Approximate values from a learned model.

cesium cobalt iridium chloride CsCoIrCl6 [C2] by ML-r2SCAN+U+rVV10 -> heat of formation with spin-orbit effects included -1.17 eV/atom
gallium actinium technetium oxide GaAc2TcO6 [P21/c] by ML-r2SCAN -> heat of formation with spin-orbit effects included -2.84 eV/atom
hafnium germanide HfGe [P63/mmc] by ML-r2SCAN -> heat of formation with spin-orbit effects included -0.66 eV/atom
VCrIr2 intermetallic [P4/mmm] by ML-r2SCAN -> heat of formation with spin-orbit effects included -0.42 eV/atom